Approximate values from a learned model for known or invented materials (not calculations)

| crystal | space group | case | theory | remark | ionisation energy [eV] |
|---|---|---|---|---|---|
| CaSiBr | No. 164 | (0001) slab | ML-r²SCAN+rVV10 | - | 4.7 |
| YSbTe4 | No. 2 | (011) slab | ML-r²SCAN | - | 5.3 |
| Ge10Pb5S8O12 | No. 8 | (11-1) slab | ML-r²SCAN | - | 5.4 |
| InN2 | Pa-3 | (100) surface | ML-r²SCAN | - | 4.2 |
| Ba2TaO5 | No. 1 | (001) slab | ML-r²SCAN | - | 3.8 |
| AgZn2GaS4 | No. 121 | (102) slab | ML-r²SCAN | - | 6.1 |
| half-Heusler PrNiBi | - | (110) slab | ML-r²SCAN+rVV10 | 4f levels left out | 3.5 |
| Ho2SnCl2 | No. 166 | (11-20) slab | ML-r²SCAN+rVV10 | 4f levels left out | 4.1 |